# Estimates from a network trained on simulations for real and hypothetical materials (not first-principles results)

formula & symmetry & method & result \\
\hline
triclinic Sr10Nb2Al8Cd2Te2O35 & No. 2 & ML-HSE06 & refractive index 1.92 \\
hexagonal Si2NiZn2P3 & No. 194 & ML-r2SCAN & elastic modulus (E) 117 GPa \\
B2CTe & I-42d & ML-r2SCAN & phonon contribution to the Helmholtz free energy (T = 600 K) 23 meV atom⁻¹ \\
rhombohedral cesium bismuth indium oxide CsBiIn2O6 & No. 146 & ML-r2SCAN & cohesive energy including spin-orbit coupling 3.81 eV per atom \\
orthorhombic La-Mg-Ir compound La2MgIr3 & No. 65 & ML-r2SCAN & density of states at the Fermi energy 0.318 per eV per atom \\
triclinic francium rubidium yttrium bromide Fr2RbY2Br9 & No. 2 & ML-r2SCAN+rVV10 & me*[001] 2.38 m0 \\
Y2Mg4AlPt3 & P-4m2 & ML-r2SCAN & cohesive energy including spin-orbit coupling 4.17 eV per atom \\
tetragonal strontium aluminum gallium silicide Sr2Al2GaSi & No. 99 & ML-r2SCAN & absorptive part of the interband relative permittivity at 1.25 eV 11.0 \\
rhombohedral Mn-In compound Mn3In2 & No. 167 & ML-r2SCAN & 12 component of the elastic stiffness tensor in Voigt notation 38 GPa \\
orthorhombic YBS3 & No. 33 & ML-r2SCAN & 33 component of the elastic stiffness tensor in Voigt notation 108 GPa \\
orthorhombic Ti-W-V compound Ti2WV6 & No. 21 & ML-r2SCAN & Poisson coefficient 0.364 \\
tetragonal Ca2Cu4B3AuO12 & No. 121 & ML-r2SCAN & bulk modulus (K) 107 GPa \\
orthorhombic CsNa2Zn2CoCl9 & No. 33 & ML-r2SCAN+U+rVV10 & estimated dE_g^dir/d ln V 1.18 eV \\
tetragonal uranium iridium nitride U2IrN2 & No. 139 & ML-r2SCAN & ρ_calc 15.3 g/cm3 \\
tetragonal Ti-Ca-Mg compound Ti5Ca4Mg & No. 123 & ML-r2SCAN & hyperbolic bandwidth 0.000 eV \\
trigonal CrMo2PbWO9 & No. 163 & ML-r2SCAN+U and HSE06 & band strength A of the most intense IR absorption 5075 km/mol \\